# Machine-learning estimates (not first-principles results)

In0.625Ga0.375As/Al0.375Ga0.625As heterojunction grown on In0.0625Al0.9375As(001); ML-HSE06+SOC; predicted second layer's gap 1.71 eV
Hg0.4375Zn0.5625Te/AlAs0.25Sb0.75 on Zn0.5Cd0.5Te(001); ML-HSE06+SOC; predicted second layer's gap 1.18 eV
Al0.4375Ga0.5625As/In0.1875Al0.0625Ga0.75As heterojunction grown on InP(001); ML-HSE06+SOC; predicted second layer's gap 0.73 eV
GaAs0.5625Sb0.4375/Ge heterojunction grown on Ge(001); ML-HSE06+SOC; predicted second layer's gap 0.72 eV
ZnTe/MgSe0.4375Te0.5625 heterojunction grown on MgS0.125Se0.875(001); ML-HSE06+SOC; predicted second layer's gap 2.57 eV
Si0.28125Ge0.71875/Si0.90625Ge0.09375 heterojunction grown on Si(001); ML-HSE06+SOC; predicted second layer's gap 1.05 eV
Al0.75Ga0.25As/Al0.9375Ga0.0625As0.375P0.625 on Al0.25Ga0.75As(001); ML-HSE06+SOC; predicted second layer's gap 1.86 eV
Si0.03125Ge0.96875/GaAs0.875P0.125 heterojunction grown on Si0.25Ge0.75(001); ML-HSE06+SOC; predicted second layer's gap 1.38 eV
InAs0.125P0.875/InAs0.4375P0.5625 heterojunction grown on InAs(001); ML-HSE06+SOC; predicted second layer's gap 0.70 eV
In0.5625Ga0.4375P/AlAs heterojunction grown on In0.96Ga0.04P(110); ML-HSE06+SOC; predicted second layer's gap 1.81 eV
Zn0.6875Cd0.3125Se/Zn0.8125Cd0.125Mg0.0625Se heterojunction grown on Zn0.875Cd0.125Se(001); ML-HSE06+SOC; predicted second layer's gap 2.19 eV
In0.0625Al0.5Ga0.4375As/Al0.5625Ga0.4375As0.625Sb0.375 heterojunction grown on GaP0.5625Sb0.4375(001); ML-HSE06+SOC; predicted second layer's gap 1.44 eV
In0.1875Al0.8125As0.1875Sb0.8125/Al0.875Ga0.125Sb heterojunction grown on GaSb(001); ML-HSE06+SOC; predicted second layer's gap 1.39 eV
In0.625Al0.3125Ga0.0625As/Al0.625Ga0.375As0.4375Sb0.5625 on InP(001); ML-HSE06+SOC; predicted second layer's gap 1.48 eV
GaAs0.4375P0.5625/Al0.5625Ga0.4375As0.6875Sb0.3125 on GaAs(001); ML-HSE06+SOC; predicted second layer's gap 1.34 eV
In0.4375Ga0.5625P/In0.375Ga0.625P heterojunction grown on ZnSe(001); ML-HSE06+SOC; predicted second layer's gap 1.99 eV